Estimated by a model fitted to DFT

B2 TiRe(100) grown on antifluorite Mg2Si(110) by estimated r2SCAN+rVV10 (remark: this method failed a lab check: work of separation) => W_sep 3.08 J m⁻²
hexagonal Hf(0001) grown on tetragonal TiAl3(001) by estimated r2SCAN+rVV10 => W_sep 4.12 J m⁻²
Pm-3m LuMg(110) on Pnma TiSi(001) by estimated r2SCAN+rVV10 => W_sep 2.51 J m⁻²
CsCl-type NdCd(111) grown on fcc Ag(100) by estimated r2SCAN+rVV10 => W_sep 1.99 J m⁻²
rhombohedral Ni3S2(10-11) grown on hexagonal Ti2AlC(0001) by estimated r2SCAN+rVV10 => W_sep 3.86 J m⁻²
Pm-3m TiRu(100) on Fd-3m LiZn(100) by estimated r2SCAN+rVV10 => W_sep 3.82 J m⁻²
Fe(110) on top of Al-terminated Ti2AlC(0001) by estimated r2SCAN+rVV10 (remark: this method has passed no lab check, and failed one on pairs that react) => W_sep 3.87 J m⁻²
cubic RuAl(100) grown on defect chalcopyrite ZnIn2Te4(001) by estimated r2SCAN+rVV10 (remark: this method failed a lab check: work of separation) => W_sep 3.59 J m⁻²
hexagonal Ti3Se4(11-20) grown on monoclinic Nb2Se(001) by estimated r2SCAN+rVV10 => W_sep 0.44 J m⁻²
Cu3Au(111) on top of diamond-structured C(001) by estimated r2SCAN+rVV10 (remark: this method failed its lab check) => W_sep 2.32 J m⁻²
hexagonal Pt2B(0001) grown on rock-salt NdSb(100) by estimated r2SCAN+rVV10 => W_sep 2.37 J m⁻²
cubic ZnSe(100) grown on orthorhombic Cs2S3(010) by estimated r2SCAN+rVV10 => W_sep 0.6 J m⁻²